{"formula": "ordered KAlCd₁.₅Hg₀.₅TeSe₃", "sg": "No. 23", "xc": "ML-r²SCAN", "shear modulus μ [GPa]": 12.8}
{"formula": "NiIrGa₂ intermetallic", "sg": "No. 4", "xc": "ML-r2SCAN+rVV10", "shear modulus μ [GPa]": 69}
{"formula": "BiOCl", "sg": "No. 166", "xc": "ML-r2SCAN+rVV10", "shear modulus μ [GPa]": 21.1}
{"formula": "Ge₄Ta₂ScAlO₁₂", "sg": "No. 2", "xc": "ML-r2SCAN+rVV10", "shear modulus μ [GPa]": 45.6}